Output of a DFT surrogate for possibly hypothetical materials (not simulated directly)

[ML-HSE06+SOC] AlGaAs (75% Al)–InAlP (93.75% In) heterointerface grown on Al0.8125Ga0.1875As(001) (remark: this method failed a lab check): band offset VBM(first layer) − VBM(second layer) = -0.05 eV
[ML-HSE06+SOC] In0.5625Ga0.4375As0.8125Sb0.1875/In0.5Al0.5As0.9375Sb0.0625 on InAs0.5625P0.4375(001) (remark: this method failed a lab check): band offset VBM(first layer) − VBM(second layer) = 0.32 eV
[ML-HSE06+SOC] Zn0.125Cd0.8125Mg0.0625Se–AlGaSb (31.25% Al) heterointerface grown on In0.75Al0.25As(001) (remark: this method failed a lab check): band offset VBM(first layer) − VBM(second layer) = -1.52 eV
[ML-HSE06+SOC] Hg0.0625Mg0.9375S/Al0.375Ga0.625As on InP(001) (remark: this method failed a lab check): band offset VBM(first layer) − VBM(second layer) = -1.96 eV